# A fitted model's guesses for known or invented materials (not simulated directly)

a film of Sr(111) on C49-structured TiSi2(010) was studied in ML-r2SCAN+rVV10 (remark: this method failed a lab check), where its work of interfacial separation per unit area equals 1.81 J/m².